F-43m BAs(110) on P63/mmc K3P(10-10) by ML-r2SCAN+rVV10 with HSE06 band edges => valence band step from K₃P to BAs -0.4 eV
SrMgSn (Pnma), (001) surface plane by ML-DFT (r2SCAN) => surface energy per unit area 0.7 J/m²
K(110) on a Sr-terminated SrVO₃(001) substrate by ML-r2SCAN+rVV10 (remark: this method failed a lab check) => work of separation 0.4 J/m²
InCrF6 (R-3) by ML-hybrid DFT (HSE06) => ε∞ 2.4
Ca2Fe2OSe2F2 (P2) by ML-r2SCAN and HSE06 => static εr 14
GaPSb (Sb content 31.25%)/In₀.₂₅Al₀.₅₆₂₅Ga₀.₁₈₇₅P heterojunction grown on In₀.₁₂₅Al₀.₈₇₅As(001) by ML-HSE06+SOC (remark: this method failed a lab check) => conduction band step from GaP₀.₆₈₇₅Sb₀.₃₁₂₅ to In₀.₂₅Al₀.₅₆₂₅Ga₀.₁₈₇₅P -0.3 eV
InGaAs (In content 31.25%)/AlGaSb (Al content 6.25%) heterojunction grown on In₀.₁₂₅Al₀.₈₇₅Sb(110) by ML-HSE06+SOC (remark: this method failed a lab check) => conduction band step from In₀.₃₁₂₅Ga₀.₆₈₇₅As to Al₀.₀₆₂₅Ga₀.₉₃₇₅Sb 1.0 eV
Pnna GeAsSe(001) on Cc Ga2S3(010) by ML-r2SCAN+rVV10 (remark: this method failed a lab check) => work of separation 0.3 J/m²